According to ML-DFT-r2SCAN, La3Zr on amorphous HfO2 (remark: a learned potential made the glass) has an unrelaxed work of separation of 3.18 J/m2.
According to ML-DFT-r2SCAN, an IrY gate electrode on a-HfSiO4 (remark: a learned potential made the glass) has an unrelaxed work of separation of 2.10 J/m2.
According to ML-DFT-r2SCAN, crystalline Os on amorphous SiO2 (remark: a learned potential made the glass) has an unrelaxed work of separation of 0.63 J/m2.
According to ML-DFT-r2SCAN, a crystalline BeGaN2 gate electrode on a-HfSiO4 (remark: a learned potential made the glass) has an unrelaxed work of separation of 1.88 J/m2.
At the ML-DFT-r2SCAN level, a Pt3In gate electrode on a-HfO2 (remark: a learned potential made the glass) shows an unrelaxed work of separation of 1.27 J/m2.
According to ML-DFT-r2SCAN, a crystalline SbTi gate electrode on a-HfO2, with 2 O/nm² at the interface (remark: a learned potential made the glass) has an unrelaxed work of separation of 2.55 J/m2.
At the ML-DFT-r2SCAN level, a Nb3Sc gate electrode on a-HfSiO4 (remark: a learned potential made the glass) shows an unrelaxed work of separation of 2.80 J/m2.
At the ML-DFT-r2SCAN level, an AuBa gate electrode on a-HfO2 (remark: a learned potential made the glass) shows an unrelaxed work of separation of 1.93 J/m2.